Surrogate-model predictions

formula	space group	system	method	remark	result
monoclinic HfO2	P21/c, monoclinic	complex formed by Hf-site Be and O-site I (Be_{Hf}–I_{O})	ML-DFT-HSE06	shallow levels aren't counted	transition level (+3/+1) above E_v 1.41 eV
diamond cubic Si	-	complex formed by a substitutional Al dopant and Na in an interstitial position (Al_{Si}–Na_{i})	surrogate DFT-HSE06	-	E_b (isolated defects minus complex) for neutral pair from neutral constituents 1.71 eV
Al2O3	C2/m, monoclinic	migration of the N interstitial, θ-phase, q = +1	estimated DFT-HSE06	-	migration barrier 1.77 eV
wurtzite AlN	P63mc	P on N's site next to Zn on Al's site	ML-estimated DFT-HSE06	shallow levels aren't counted	donor level (+1/0) above E_v 1.29 eV
4H-SiC	-	complex formed by C-site Cl and C-site Cr (Cl_{C}–Cr_{C})	ML-predicted DFT-HSE06	shallow levels aren't counted	double acceptor level (−1/−2) above E_v 3.09 eV
alpha-quartz SiO2	-	complex formed by Si-site Na and an O vacancy defect (Na_{Si}–Vac_{O})	ML-DFT-HSE06	-	E_b (isolated defects minus complex) for Fermi level at the conduction band minimum 1.17 eV
ZrO2	P21/c, monoclinic	migration of the Sr interstitial, monoclinic, q = +2	ML-predicted DFT-r2SCAN	-	migration barrier 2.21 eV
wurtzite ZnO	P63mc, hexagonal	complex formed by Zn-site Mg and C in an interstitial position (Mg_{Zn}–C_{i})	ML-estimated DFT-HSE06	-	E_b (isolated defects minus complex) for neutral pair from neutral constituents 0.11 eV
wurtzite GaN	P63mc, hexagonal	complex formed by Ga-site Zr and O in an interstitial position (Zr_{Ga}–O_{i})	ML-estimated DFT-HSE06	shallow levels aren't counted	transition level (+1/−1) above E_v 2.07 eV